Machine-learning estimates, not calculations

formula, theory, remark, interface separation energy [J m-2]
Cu2SnTe3 (101)/GaS (0001) interface, estimated r2SCAN+rVV10, this method failed a lab check: work of separation, 0.3
Ni3C (01-12)/Ti2AlN (0001) interface, estimated r2SCAN+rVV10, -, 5.2
Y2C (0001)/W2C (101) interface, estimated r2SCAN+rVV10, -, 3.3
bcc W (111)/TiB (101) interface, estimated r2SCAN+rVV10, -, 4.9
P-3m1 NiTe2(0001) on P21/c MoO2(100), estimated r2SCAN+rVV10, -, 0.6
IrO2 (110)/YH2 (111) interface, estimated r2SCAN+rVV10, -, 4.5
ZrTe2 (0001)/K3Bi (0001) interface, estimated r2SCAN+rVV10, this method failed a lab check: work of separation, 0.5
Hf2Ge (101)/Ti2O3 (01-12) interface, estimated r2SCAN+rVV10, -, 2.3
CuSe2 (001)/CuSbS2 (001) interface, estimated r2SCAN+rVV10, this method failed a lab check: work of separation, 0.6
Si (110)/Rb2PtS2 (013) interface, estimated r2SCAN+rVV10, -, 1
YB2 (10-10)/FeCo (110) interface, estimated r2SCAN+rVV10, -, 5.1
FeNi3 (100)/RuIn3 (101) interface, estimated r2SCAN+rVV10, this method failed a lab check: work of separation, 3